# Approximate values from a learned model for real and hypothetical materials

ML-DFT-r2SCAN predicts that Hf$_{2}$Ga (P6$_{3}$/mmc) has a hyperbolic bandwidth of 0.00 eV. ML-DFT-r2SCAN predicts that Y$_{2}$Au$_{3}$Ag (P-3m1) has a hyperbolic bandwidth of 0.00 eV. ML-DFT-r2SCAN gives Cs2Y4TiAg3Hg (P-3m1) a hyperbolic bandwidth of 0.00 eV. ML-DFT-r2SCAN predicts that Sc$_{3}$ZnGa$_{3}$ (R-3m) has a hyperbolic bandwidth of 0.00 eV. ML-DFT-r2SCAN gives Y$_{5}$Co$_{4}$Ni$_{2}$Au$_{3}$ (Amm2) a hyperbolic bandwidth of 0.00 eV. ML-DFT-r2SCAN predicts that AgOs3PtPu (P-6m2) has a hyperbolic bandwidth of 0.00 eV. ML-DFT-r2SCAN predicts that MgZr5Rh6 (Immm) has a hyperbolic bandwidth of 0.00 eV. ML-DFT-r2SCAN predicts that Y$_{2}$ScSi$_{6}$ (P6/mmm) has a hyperbolic bandwidth of 0.00 eV. ML-r2SCAN+rVV10 gives Hf$_{2}$PS$_{2}$ (R-3m) a hyperbolic bandwidth of 0.68 eV. ML-DFT-r2SCAN predicts that Ca$_{2}$F$_{3}$PdSb$_{4}$ (P-4m2) has a hyperbolic bandwidth of 0.60 eV. ML-DFT-r2SCAN gives TcPt$_{2}$Zn (P4/mmm) a hyperbolic bandwidth of 0.00 eV. ML-DFT-r2SCAN predicts that Sr$_{4}$Sn$_{2}$Ni (R-3m) has a hyperbolic bandwidth of 0.00 eV. ML-DFT-r2SCAN predicts that Zn$_{8}$Ga$_{9}$Fe$_{4}$Si$_{27}$ (C2/m) has a hyperbolic bandwidth of 0.00 eV. ML-DFT-r2SCAN gives La$_{2}$Cu$_{4}$Ni$_{3}$Ag$_{3}$ (R3m) a hyperbolic bandwidth of 0.00 eV. ML-DFT-r2SCAN predicts that Si6Ni3PdRh2 (C2/m) has a hyperbolic bandwidth of 0.00 eV. ML-DFT-r2SCAN gives Ca$_{2}$NiCuAl (Imm2) a hyperbolic bandwidth of 0.00 eV. ML-r2SCAN+rVV10 gives Y$_{4}$SbTe$_{3}$ (I4/mmm) a hyperbolic bandwidth of 0.00 eV. ML-DFT-r2SCAN predicts that Sc$_{4}$Co$_{3}$Ga (P4/mmm) has a hyperbolic bandwidth of 0.00 eV. ML-DFT-r2SCAN predicts that Rh4PdPt4 (I4/mmm) has a hyperbolic bandwidth of 0.00 eV. ML-DFT-r2SCAN gives Sr$_{2}$Cu$_{3}$Ga (Fmmm) a hyperbolic bandwidth of 0.00 eV. ML-DFT-r2SCAN predicts that Y$_{2}$PtI (Cmcm) has a hyperbolic bandwidth of 0.12 eV. ML-DFT-r2SCAN predicts that BaAu$_{2}$GaSn (I-4m2) has a hyperbolic bandwidth of 0.00 eV. ML-DFT-r2SCAN predicts that Al$_{2}$YPt$_{4}$Ga$_{3}$ (P-4m2) has a hyperbolic bandwidth of 0.00 eV. ML-DFT-r2SCAN predicts that ZrIrPt$_{2}$ (P4/mmm) has a hyperbolic bandwidth of 0.00 eV.